* In2P2TeZn in No. 164: ML-r²SCAN+rVV10 average electron effective mass 0.10 m_e
* Nd2GaO3P in Cc: ML-r2SCAN elastic shear modulus 59 GPa
* LaS6Tm3 in No. 11: ML-r2SCAN hole effective mass 0.8 m_e
* CeO6RbSi2 in No. 11: ML-PBE0 predicted bandgap 4.9 eV
* rhombohedral Ni3S2(10-11)/SiO2(110) (I-42d): ML-r²SCAN+rVV10 (remark: this method failed a lab check) W_sep 1.0 J/m2
* CRh3Zn in No. 127: ML-r²SCAN, quasi-harmonic to first order r2SCAN-calculated average linear thermal expansivity at T = 300 K 9 ppm/K
* CF2Ga2 in No. 164, interstitial fluorine (F_{i}), in the growth environment that most promotes this defect: ML-r²SCAN+rVV10 with HSE06 band edges (remark: further charges may be stable) defect formation enthalpy with the Fermi energy at midgap 2.0 eV
* CuHg3Pd5 in No. 162, paired Pd-on-Hg and Hg-on-Pd antisites, charge: 0: ML-r2SCAN formation energy of a pair of neighbouring anti-site defects 0.5 eV
* AsO11Ta3Tl2(010) surface in No. 20: ML-r2SCAN ionisation energy 6.5 eV
* Gd2Ge4Rb2Se4Te7(11-26) surface in No. 166, from the bulk band edges: ML-HSE06 ionisation energy 5.2 eV
* ordered Zr0.25Ti0.75O2 in No. 3: ML-HSE06 static ε_r 54
* Ge2PdSi3Zr3 in No. 43: ML-r2SCAN bulk modulus 137 GPa
* SbNi on top of amorphous Al2O3: ML-r2SCAN (remark: a learned potential made the glass) unrelaxed W_ad 0.1 J/m2
* R-3m B6O(0001) on P-3m1 La2O3(0001): ML-r²SCAN+rVV10 with HSE06 band edges valence band lineup (B6O measured from La2O3) 0.8 eV
* LaNaO4V in No. 129: ML-r2SCAN hole effective mass 8 m_e
* tetragonal Ga2AsP(112) [zincblende (110)]/hexagonal Mg(0001), lattice match 4: ML-r²SCAN+rVV10 (remark: this method failed a lab check) W_sep 1.1 J/m2
* Ga2S5Si in No. 1: ML-r²SCAN and r²SCAN+rVV10 static ε_r 8
* Cd(10-10)/monolayer BiOBr contact: ML-r²SCAN+rVV10 with HSE06 band edges (remark: this method failed a lab check) electron Schottky barrier -0.4 eV
* La0.5Y0.5ScO3/PbSn0.25Ti0.75O3 grown on SrSnO3(001): an ML model of a dielectric-dependent hybrid+SOC (remark: this method failed a lab check) valence band lineup (La0.5Y0.5ScO3 measured from PbSn0.25Ti0.75O3) -0.9 eV
* BaSe4SnZn in No. 144: ML-r2SCAN elastic shear modulus 16 GPa
* yttrium silicon oxynitride glass (Y0.64Si0.36O0.672N0.672): ML-r2SCAN (remark: a learned potential made the glass) DC dielectric constant 17
* Al3SiN4 in I4/mcm: ML-r2SCAN predicted bandgap 0.0 eV
* silicon aluminum calcium oxynitride glass (Si0.47Al0.43Ca0.1O0.896N0.526): ML-r2SCAN (remark: a learned potential made the glass) DC dielectric constant 8
* Al3Bi2C3Zr2 in No. 194: ML-r2SCAN predicted bandgap 0.0 eV
* orthorhombic SrRuO3(100)/tetragonal KN3(001) contact: ML-r²SCAN+rVV10 with HSE06 band edges (remark: this method failed a lab check) electron Schottky barrier 3.3 eV
* Ti2CCl2/monolayer InSe contact: ML-r²SCAN+rVV10 work per unit area to rigidly separate the interface 0.2 J/m2
* Cu11K7Pa7Se31 in No. 11: ML-r2SCAN plasma energy 1.1 eV
* CsAg7S4 in P4/n: ML-r²SCAN+rVV10 elastic shear modulus 12 GPa
* W0.73Zn0.27O2.46 glass: ML-r²SCAN+rVV10 (remark: a learned potential made the glass) formation energy relative to the pure elements -2.2 eV/atom
* AsBeCs in No. 129: ML-r²SCAN+rVV10 (remark: without LO-TO splitting) highest optical phonon frequency at Γ 530 cm-1
* amorphous Cu74La14Ta12: ML-r2SCAN (remark: a learned potential made the glass) formation energy relative to the pure elements 0.0 eV/atom
* BeCu2S2Se2Si in No. 42, carbon replacing selenium (C_{Se}): ML-r²SCAN with HSE06 band edges (remark: further charges may be stable) (0/-) acceptor level above the valence band 0.4 eV